| crystal | space group | functional | shear modulus μ [GPa] |
|---|---|---|---|
| Ti3Pd2Cu | Cmmm | ML-r2SCAN | 52 |
| Rb4 Se2 Te3 Zn1 | P21/c | ML-r2SCAN+rVV10 | 9 |
| ruthenium beryllium silicide (Ru2BeSi) | P21/m | ML-r2SCAN | 132 |
| platinum thorium sulfide (PtTh3S2) | C2/m | ML-r2SCAN+rVV10 | 42 |
| lithium beryllium chloride (Li2BeCl4) | Fddd | ML-r2SCAN | 12 |
| Sc8GaAl2 | Immm | ML-r2SCAN | 40 |
| sodium tantalum oxide (NaTa3O8) | Ibam | ML-r2SCAN | 83 |
| ordered Cs2Hg1.5Zn1.5GeSe6 | C2/c | ML-r2SCAN+D4 | 12 |
| ScAl7InSb9W | C2/m | ML-r2SCAN+rVV10 | 28 |
| Ag9 Br1 I2 S9 Te3 | P3 | ML-r2SCAN+rVV10 | 10 |
| magnesium rhodium platinum silicide (Mg2RhPt3Si4) | P-4m2 | ML-r2SCAN | 46 |
| Ba3Mn2WO9 | P42/nmc | ML-r2SCAN+U | 82 |